Be in Pt at 450 K was studied in ML-DFT-r2SCAN, where its Gibbs free energy of grain boundary segregation equals -0.41 eV. Within ML-DFT-r2SCAN, the (001) DyCuP2 surface (P4/nmm, #129) is found to have a γ_surf of 1.22 J/m². an YPd3 (100)/ZrSi2 (010) junction was studied in ML-r2SCAN+rVV10 (remark: this method failed a lab check), where its interface separation energy equals 4.31 J/m². Within ML-DFT-r2SCAN, the (100) InAsO4 surface (I-4, #82) is found to have an ionization potential of 8.66 eV. Within ML-r2SCAN+rVV10 with HSE06 band edges, Tl(0001) on HfO2(001) (baddeleyite structure) is found to have an n-type SBH of 1.36 eV. Sr4BiNTe (Cmcm) was studied in ML-r2SCAN+rVV10, where its effective mass of a hole (m*_h) equals 0.46 m_0. the (111) K3LiPb2O6 surface (C2/m, #12) (from the bulk band edges) was studied in ML-DFT-r2SCAN, where its ionization potential equals 4.73 eV. Within ML-r2SCAN+rVV10 with HSE06 band edges, Sc2S3 (001)/SrTiO3 (100) is found to have a VBM of Sc2S3 relative to SrTiO3 of 1.70 eV. H19C15NO4 (I-43m, #217) was studied in ML-r2SCAN+rVV10, where its effective mass of a hole (m*_h) equals 12.0 m_0. Within ML-r2SCAN+rVV10 with HSE06 band edges, MgO (100)/ZrCoBi (110) is found to have a VBM of MgO relative to ZrCoBi of -3.34 eV. monolayer α-In2Se3 (octahedral In down) in contact with 1T-TaSe2 was studied in ML-r2SCAN+rVV10, where its unrelaxed interfacial cleavage energy equals 0.26 J/m². Within ML-r2SCAN+rVV10, Tl3SbOF6 (Cmcm) is found to have an effective mass of a hole (m*_h) of 1.83 m_0. Within ML-r2SCAN+rVV10, GeSbSe4 (P-1, #2) is found to have an electron effective mass m* of 0.61 m_0. Within an ML model of a dielectric-dependent hybrid + spin-orbit coupling, the β-Al0.5In0.25Ga1.25O3/β-(Al0.25Ga0.75)2O3 heterojunction on a (010) β-Al0.5In0.25Ga1.25O3 substrate (remark: this method failed a lab check) is found to have a CBM of β-Al0.5Ga1.5O3 relative to β-Al0.5In0.25Ga1.25O3 of 0.23 eV. Within ML-DFT-PBEsol, CaBeSi (P-6m2) is found to have an estimated band gap E_g of 0.00 eV. Within ML-DFT-r2SCAN, Mg4SnS6 (Cc, #9) is found to have an estimated band gap E_g of 2.69 eV.